Estimates, from a fitted model

ML-estimated Debye temperature [K]:
CeV0.97Zr0.03Ge2 = 300
Cr3Ce2Ge5 = 290
Zn3MnN3 = 450
Pd2GaZr = 200
AlRe3 = 330
NdNaSb4Te8 = 170
Hg0.95Ge0.05Se = 150
Ni2La2Si = 230
CGa2PrRh2 [#139] = 290
In2Cs4C7 = 150
Sn20Mo4Si = 220
Tl9Co2I = 110
BaP2Pt2 = 250
LaSr0.33Ba0.67NiO4 = 360
SnCu2SrS2Se2 [#154] = 240
In2Si = 200